Surrogate-model predictions

Crystal & Functional & Remark & Result \\
\hline
NbAu$_{2}$(10$\bar{1}$1) (P6/mmm) covered by TaS$_{2}$(0001) (P6$_{3}$/mmc) & estimated r²SCAN+rVV10 & - & ideal work of separation (W$_{sep}$) 1.5 J/m2 \\
Pm-3m Ti3AlN(100) on Fm-3m NiSi2(110) & estimated r²SCAN+rVV10 & - & ideal work of separation (W$_{sep}$) 2.8 J/m2 \\
P4/mbm Hf3Si2(110) on P63/mmc Tm(10-11) & estimated r²SCAN+rVV10 & - & ideal work of separation (W$_{sep}$) 3.3 J/m2 \\
TiSe(10$\bar{1}$0) (P6$_{3}$/mmc) covered by TiRe(110) (Pm$\bar{3}$m) & estimated r²SCAN+rVV10 & - & ideal work of separation (W$_{sep}$) 3.1 J/m2 \\
Sr(111)/rock salt-type VC(110) interface & estimated r²SCAN+rVV10 & this method has passed no lab check, and failed one on pairs that react & separation work 2.6 J/m2 \\
Ta$_{5}$B$_{6}$(010) (Cmmm) covered by ScNi$_{2}$(110) (Fd$\bar{3}$m) & estimated r²SCAN+rVV10 & - & ideal work of separation (W$_{sep}$) 5.5 J/m2 \\
SrO(100) (Fm$\bar{3}$m) covered by CoGe$_{2}$(111) (Cmce) & estimated r²SCAN+rVV10 & this method failed a lab check: work of separation & ideal work of separation (W$_{sep}$) 0.9 J/m2 \\
Cu(100) (Fm$\bar{3}$m) covered by TaRu(101) (P4/mmm) & estimated r²SCAN+rVV10 & - & ideal work of separation (W$_{sep}$) 4 J/m2 \\
Nb$_{6}$C$_{5}$(11$\bar{1}$) (C2/m) covered by Mg(10$\bar{1}$0) (P6$_{3}$/mmc) & estimated r²SCAN+rVV10 & - & ideal work of separation (W$_{sep}$) 3 J/m2 \\
TaON(111) (P2$_{1}$/c) covered by Pd$_{3}$Te$_{2}$(010) (Cmcm) & estimated r²SCAN+rVV10 & this method failed a lab check: work of separation & ideal work of separation (W$_{sep}$) 1.1 J/m2 \\
Ca$_{3}$BN$_{3}$(110) (P4/mmm) covered by LuVO$_{4}$(110) (I4$_{1}$/amd) & estimated r²SCAN+rVV10 & - & ideal work of separation (W$_{sep}$) 0.9 J/m2 \\
SnS$_{2}$(0001) (P$\bar{3}$m1) covered by Lu(0001) (P6$_{3}$/mmc) & estimated r²SCAN+rVV10 & this method failed a lab check: work of separation & ideal work of separation (W$_{sep}$) 4.4 J/m2 \\